# Properties predicted by machine learning for known or invented materials

Formula & Space group & Case & Method & Result \\
\hline
(201) PbNiO$_3$ surface & C2/m, #12 & - & ML-DFT (r2SCAN) & r²SCAN ΔE$_{ads}$(H) -1.73 eV \\
Ti3Nb2MoB4 & P2/m & (001) surface & ML-RPBE & E$_{ads}$(N) from RPBE -2.81 eV \\